Zn2Be5O7 (#12); ML-r2SCAN meta-GGA; static dielectric constant κ 8.1
gallium(II) selenide (#194), arsenic substitutional on selenium (AsSe); ML-r2SCAN+rVV10 with HSE06 band edges (remark: further charges may be stable); (−/0) CTL above the VBM 0.12 eV